Neural-network predictions for known or invented materials:

We ran ML-HSE06 + SOC on the interface of In0.3125Ga0.6875As with CdS, strained to Hg0.0625Zn0.9375Se (001) (remark: this method failed a lab check) and found that its VBO (In0.3125Ga0.6875As − CdS) is 1.45 eV.
When the interface of In0.125Ga0.875As0.1875Sb0.8125 with In0.75Ga0.25As, strained to Zn0.75Cd0.25Se (001) is calculated with ML-HSE06 + SOC (remark: this method failed a lab check), the VBO (In0.125Ga0.875As0.1875Sb0.8125 − In0.75Ga0.25As) is 0.72 eV.
We ran ML-HSE06 + SOC on Si0.78125Ge0.21875/Si0.0625Ge0.9375 on Si(001) (remark: this method failed a lab check) and found that its VBO (Si0.78125Ge0.21875 − Si0.0625Ge0.9375) is -0.76 eV.
When the interface of In0.9375Ga0.0625As0.9375Sb0.0625 with In0.5Al0.5As0.5625Sb0.4375, strained to InP (001) is calculated with ML-HSE06 + SOC (remark: this method failed a lab check), the VBO (In0.9375Ga0.0625As0.9375Sb0.0625 − In0.5Al0.5As0.5625Sb0.4375) is -0.08 eV.
We ran ML-HSE06 + SOC on the interface of In0.75Ga0.25As0.0625P0.9375 with Hg0.125Zn0.875S0.4375Te0.5625, strained to GaSb (110) (remark: this method failed a lab check) and found that its VBO (In0.75Ga0.25As0.0625P0.9375 − Hg0.125Zn0.875S0.4375Te0.5625) is 0.03 eV.
When the interface of Al0.4375Ga0.5625As with Si, strained to Al0.125Ga0.875P (110) is calculated with ML-HSE06 + SOC (remark: this method failed a lab check), the VBO (Al0.4375Ga0.5625As − Si) is 0.25 eV.
When the interface of In0.125Ga0.875As with GaAs0.75P0.25, strained to GaAs0.6875P0.3125 (001) is calculated with ML-HSE06 + SOC (remark: this method failed a lab check), the VBO (In0.125Ga0.875As − GaAs0.75P0.25) is 0.22 eV.
When the interface of Si0.34375Ge0.65625 with Zn0.875Mg0.125S, strained to Ge (110) is calculated with ML-HSE06 + SOC (remark: this method failed a lab check), the VBO (Si0.34375Ge0.65625 − Zn0.875Mg0.125S) is 1.91 eV.
We ran ML-HSE06 + SOC on the interface of In0.625Al0.0625Ga0.3125As with In0.25Al0.75Sb, strained to InP0.5625Sb0.4375 (001) (remark: this method failed a lab check) and found that its VBO (In0.625Al0.0625Ga0.3125As − In0.25Al0.75Sb) is -0.17 eV.
We ran ML-HSE06 + SOC on the interface of Zn0.4375Cd0.5625Se with CdSe, strained to InP0.625Sb0.375 (001) (remark: this method failed a lab check) and found that its VBO (Zn0.4375Cd0.5625Se − CdSe) is 0.12 eV.
We ran ML-HSE06 + SOC on the interface of In0.875Al0.125As with In0.1875Al0.8125As0.375Sb0.625, strained to In0.625Al0.375As (001) (remark: this method failed a lab check) and found that its VBO (In0.875Al0.125As − In0.1875Al0.8125As0.375Sb0.625) is -0.23 eV.
When In0.3125Ga0.6875As/In0.5Ga0.5P on GaP(001) is calculated with ML-HSE06 + SOC (remark: this method failed a lab check), the VBO (In0.3125Ga0.6875As − In0.5Ga0.5P) is 0.65 eV.
When the interface of Al0.3125Ga0.6875As with In0.4375Al0.5625As0.4375P0.5625, strained to GaAs (001) is calculated with ML-HSE06 + SOC (remark: this method failed a lab check), the VBO (Al0.3125Ga0.6875As − In0.4375Al0.5625As0.4375P0.5625) is 0.33 eV.
When the interface of Ge0.9375Sn0.0625 with Si0.46875Ge0.53125, strained to In0.3125Al0.6875As0.9375P0.0625 (001) is calculated with ML-HSE06 + SOC (remark: this method failed a lab check), the VBO (Ge0.9375Sn0.0625 − Si0.46875Ge0.53125) is 0.29 eV.
When InAs/In0.0625Al0.0625Ga0.875Sb on InAs(001) is calculated with ML-HSE06 + SOC (remark: this method failed a lab check), the VBO (InAs − In0.0625Al0.0625Ga0.875Sb) is -0.61 eV.
We ran ML-HSE06 + SOC on the interface of In0.125Al0.1875Ga0.6875N with Al0.375Ga0.625N, strained to GaN (0001) (remark: this method failed a lab check) and found that its VBO (In0.125Al0.1875Ga0.6875N − Al0.375Ga0.625N) is 0.28 eV.